Machine-learning estimates, not calculations

surrogate hybrid DFT (HSE06) predicts that Ge on Zr's site next to W on Zr's site in monoclinic ZrO2 (space group P21/c) (remark: shallow levels aren't counted) has a (2-/-) charge transition level above the VBM of 3.99 eV.
estimated hybrid DFT (HSE06) predicts that a defect pair of Re incorporated on the W sublattice and a Mn interstitial defect in 2H-Se2W (space group P6_3/mmc) (remark: shallow levels aren't counted) has a (0/+) charge transition level above the VBM of 1.12 eV.
estimated hybrid DFT (HSE06) gives a defect pair of Sc incorporated on the Al sublattice and a Fe interstitial defect in AlAs (remark: shallow levels aren't counted) a (0/+) charge transition level above the VBM of 1.03 eV.
ML-estimated hybrid DFT (HSE06) predicts that a defect pair of Sc incorporated on the Al sublattice and a Li interstitial defect in AlN (remark: shallow levels aren't counted) has a (-/+) charge transition level above the VBM of 5.18 eV.